According to ML-r²SCAN, HfGe2N4 (space group Pbam, orthorhombic) has a modulus of elasticity in shear of 117 GPa. At the ML-r²SCAN+rVV10 with HSE06 band edges level, Fe(110) deposited on LiTaO3(11−20) (lithium niobate structure) shows an n-type barrier height of 1.3 eV. According to ML-r²SCAN with hybrid band edges, a 4H-SiC channel with an a-Ga0.5Zr0.5O1.5N0.17 dielectric (remark: a learned potential made the glass; this method failed a lab check) has a ΔEc (Ga0.5Zr0.5O1.5N0.17 relative to 4H-SiC) of 0.2 eV. At the ML-r²SCAN level, TaCrIr2 (space group P4/mmm, tetragonal) shows a ħω_p of 4.5 eV. At the ML-r²SCAN level, AgAsN2 (space group I-42d, tetragonal) shows a predicted bandgap energy of 1.0 eV. According to ML-r²SCAN+rVV10, two-layer LiC2Se2O6F6 (remark: this method failed a lab check) has an ideal work of separation of 0.18 J m-2. According to ML-r²SCAN, K4As2O7 (space group P-1, triclinic) (at 300 kelvin) has a lattice thermal conductivity κl in the absence of isotopic disorder of 0.7 W/(m·K). According to ML-r²SCAN, LiScAg2 (space group Fm-3m, cubic) has a ħω_p of 5.8 eV. According to ML-r²SCAN, Ac5Mn3Fe2Hg10 (space group P21/m) has a ΔEf of -0.3 eV per atom. According to ML-r²SCAN, RaRuO3 (space group P-1, triclinic) has a r2SCAN-calculated ε_inf of 6.8. According to ML-HSE06, Se on F's site in CaF2 (space group Pnma) (remark: further charges may be stable) has a charge-state transition level (+1/0) referenced to the VBM of 3.6 eV. At the ML-r²SCAN+rVV10 level, FrAlPo2 (space group C2/c, monoclinic) shows a predicted bandgap energy of 1.8 eV. According to ML-PBEsol, Sc2Ti2Cu2C3 (space group P-3m1, trigonal) has a modulus of elasticity in shear of 71 GPa. At the ML-r²SCAN+rVV10 with HSE06 band edges level, monolayer PdSe2 on Cu(110) (remark: this method failed a lab check) shows an n-type barrier height of 0.9 eV. At the ML model of the study of adsorption in HSE06+D4 (starting from r²SCAN+rVV10's structures) level, the (11-20) surface of TiB2 (space group P6/mmm) shows an energy of adsorption of sulfur from D4-corrected HSE06 of -3.0 eV. At the ML-r²SCAN level, the (010) face of NpO2(IO3)2 (space group P21/c, monoclinic) (from the bulk band edges) shows a VBM depth below vacuum of 7.3 eV. According to ML-r²SCAN+U, K2Ga(SbO4)(CO3) (space group P21/m, monoclinic) has a CBM effective mass of 0.6 m_0. According to ML-r²SCAN, the interface between EuSi2 and ZnTe(001) has a specific interfacial energy of -0.4 J m-2. At the ML-r²SCAN level, amorphous Co80P15Hf5 alloy (remark: a learned potential made the glass; the modulus is about 15% above a fully relaxed glass's) shows a tensile modulus of 161 GPa. According to ML-r²SCAN+rVV10, RbKZrBr6 (space group P-31c, trigonal) has a CBM effective mass of 13 m_0. According to ML-r²SCAN+rVV10, a-As16Sb37Se47 (remark: a learned potential made the glass) has a formation energy E_f of -0.1 eV per atom. At the ML-r²SCAN+rVV10 with HSE06 band edges level, monolayer SnSe2 supported on ZrSiSe (remark: this method failed a lab check) shows an n-type barrier height of 0.2 eV. According to ML-r²SCAN, Ti6Si3Ni18BP8 (space group I-4, tetragonal) has a ħω_p of 1.7 eV. At the ML-r²SCAN+rVV10 level, KCdCl2Br (space group Cm, monoclinic) shows a CBM effective mass of 0.4 m_0.